Estimates from a network trained on simulations for known or invented materials (not calculations)

formula & symmetry & system & functional & result \\
\hline
monoclinic barium gallium arsenide Ba$_{3}$Ga$_{2}$As$_{4}$ & P2$_{1}$ & at 300 K & ML-r²SCAN & k$_{L}$ (no isotope scattering) 1.01 W/m-K \\
amorphous gallium-selenium-sulfur (15 at.% Ga, 21 at.% Se and 64 at.% S) & - & - & an ML model of a learned potential & volumetric mass density 2.88 g/cm^3 \\